Machine-learning estimates, not calculations

| crystal | space group | case | functional | remark | result |
|---|---|---|---|---|---|
| o-HfO2 | Pca21 | one Ag atom in place of a host Hf atom immediately neighbouring Ti at a site normally held by Hf | ML-estimated HSE06 | shallow levels aren't counted | thermodynamic -1/-2 level above the valence band 1.65 eV |
| Ga2O3 | C2/m | vacancy-mediated C diffusion, β-phase, on Ga's site, paired with a vacancy of Ga, charge -2 | ML-r2SCAN | - | migration energy 3.06 eV |
| wurtzite AlN | P63mc | nearest-neighbor pair of a Be interstitial and C on the N site | surrogate HSE06 | - | energy lowering upon pairing, C_N(0) + Be_i(+2) → C_N–Be_i(+2) 0.54 eV |
| molybdenite (MoS2) | P63/mmc | W-on-Mo substitution and Ga substituting for Mo on neighbouring sites | ML-estimated HSE06 | - | fixed-charge binding energy for Ga_Mo(0) + W_Mo(0) → Ga_Mo–W_Mo(0) -0.08 eV |
| zinc-blende GaAs | - | Ga at a site normally held by As next to C occupying one Ga site | ML-predicted HSE06 | - | neutral complex dissociation energy 2.26 eV |
| silicon | - | F-on-Si substitution with an extra Be atom between lattice sites as its nearest neighbour | surrogate HSE06 | - | binding energy (positive if they attract) (F_Si(-1) + Be_i(0) → F_Si–Be_i(-1)) 2.12 eV |
| rhombohedral LaAlO3 | - | -2 state of the S interstitial | surrogate HSE06 | - | energy barrier for diffusion (excluding formation) 1.25 eV |
| beta-Si3N4 | - | Al at a Si site beside an Al atom occupying a Si site | ML-estimated HSE06 | - | association energy for Al_Si(-1) + Al_Si(0) → Al_Si–Al_Si(-1) 0.24 eV |
| diamond (C) | - | Cl on C's site next to Si on C's site | ML-HSE06 | - | binding energy evaluated at the conduction band's bottom 0.94 eV |
| monoclinic ZrO2 | - | Mn_Zr-Nb_Zr pair | ML-estimated HSE06 | shallow levels aren't counted | transition level above valence band (-2/-3) 4.86 eV |
| alpha-Al2O3 | R-3c | Re on Al's site next to a vacancy of O | ML-predicted HSE06 | - | binding energy with the Fermi level at the conduction band's bottom 2.33 eV |
| wurtzite GaN | - | P on N's site next to interstitial Cl | ML-predicted HSE06 | - | binding energy for all-neutral constituents 0.26 eV |
| cuprite (Cu2O) | - | B_Cu-Na_Cu complex | estimated HSE06 | - | association energy for B_Cu(+1) + Na_Cu(0) → B_Cu–Na_Cu(+1) 0.37 eV |
| 4H-SiC | P63mc | F_C substitution paired with a chlorine interstitial | ML-estimated HSE06 | shallow levels aren't counted | +1/0 thermodynamic level (from VBM) 2.26 eV |
| HfZrO4 | Pc | Mg_Zr substitution next to W on the Hf site, an ordered alloy | surrogate HSE06 | - | complex binding energy with E_F at the host's own trapped hole's level 0.1 eV |
| SiGe, ordered as zinc blende (the real alloy is random) | - | C on interstitial sites in the +2 charge state | ML-predicted r2SCAN | - | energy barrier for diffusion (excluding formation) 0.8 eV |
| La2O3 | - | Ga on interstitial sites with charge -1, hexagonal | ML-r2SCAN | - | long-range migration barrier 0.69 eV |
| α-quartz SiO2 | - | V_O-Na_i complex | surrogate HSE06 | - | stabilization energy of the pair in v_O(0) + Na_i(+1) → v_O–Na_i(+1) -0.02 eV |
| tetragonal SrTiO3 | - | nearest-neighbor pair of Zr replacing a Ti atom and substitutional Si on the Ti sublattice | surrogate HSE06 | - | binding energy (positive if they attract) (between neutral defects) -0.13 eV |
| rutile GeO2 | P42/mnm | Sn on Ge's site next to Sr on Ge's site | estimated HSE06 | - | energy gain upon Sn_Ge(0) + Sr_Ge(+1) → Sn_Ge–Sr_Ge(+1) 0.09 eV |
| MgO | Fm-3m | Be on Mg's site next to interstitial vanadium (V, which isn't a vacancy) | ML-hybrid DFT (HSE06) | - | pair binding energy for (Be(Mg)-vanadium(i))[0] from Be(Mg)[0] + vanadium(i)[0] (energy cost of separating the pair) 1.57 eV |
| bulk 2H-WSe2 | - | interstitial Mn in the first coordination shell of one Fe atom in place of a host W atom | estimated HSE06 | shallow levels aren't counted | transition level above valence band (+1/-1) 1.19 eV |
| fluorite CaF2 | - | complex of Y substituting for Ca and an extra, interstitial N atom | surrogate HSE06 | - | pair binding energy (Y_Ca(-1) + N_i(-1) → Y_Ca–N_i(-2)) 0.09 eV |
| zinc-blende InP | F-43m | Zn on In's site next to interstitial K | ML-HSE06 | - | binding energy at E_F = mid-gap 0.46 eV |
| wurtzite ZnO | P63mc | Mg substituting for Zn paired with Zr occupying one Zn site at nearest-neighbour distance | surrogate HSE06 | - | binding energy, neutral complex from neutral partners 0.02 eV |
| zinc-blende CdTe | F-43m | nearest-neighbour configuration of the Te vacancy and substitutional Mo on the Cd site | ML-HSE06 | - | complex binding energy for total charge +2 0.26 eV |
| garnet Y3Al5O12 | - | diffusing Pd interstitials [0] | surrogate r2SCAN | - | diffusion barrier 0.58 eV |
| litharge-type SnO | - | S interstitial in charge state -2 | estimated r2SCAN | - | migration enthalpy 0.42 eV |
| bulk hexagonal BN | - | nearest-neighbor pair of substitutional Fe on the B sublattice and C at a N site | surrogate HSE06 | - | binding energy evaluated at the valence band's top 0.93 eV |
| wurtzite BeO | - | one Li atom in place of a host Be atom paired with one Ni atom in an interstitial position at nearest-neighbour distance | estimated HSE06 | shallow levels aren't counted | -1/-3 thermodynamic level (from VBM) 9.03 eV |
| zinc-blende GaSb | - | copper interstitial beside yttrium substituting for gallium | ML-HSE06 | - | binding energy (positive if they attract) (Y_Ga(0) + Cu_i(+1) → Y_Ga–Cu_i(+1)) 0.14 eV |
| c-In2O3 | - | complex of substitutional Be on the In site and P on the In sublattice at nearest-neighbour separation | ML-predicted HSE06 | - | charge-conserving binding energy for Be_In(-1) + P_In(+2) → Be_In–P_In(+1) 1.21 eV |